Surrogate-model predictions

According to surrogate r2SCAN+rVV10, Pnma Ir₂Si(001) on a Fm3̄m KF(100) substrate (remark: this method failed a lab check: work of separation) has a work of separation of 0.44 J/m².